{"compound": "VPt on GaP(110)", "method": "ML-r2SCAN with HSE06 band edges", "remark": "this method failed a lab check", "Schottky barrier height for electrons [eV]": 1.22}
{"compound": "KYbSiO4", "space_group": "Pnma", "system": "at 300 kelvin", "method": "ML-r²SCAN", "isotopically pure κ_ph [W/(m K)]": 3.6}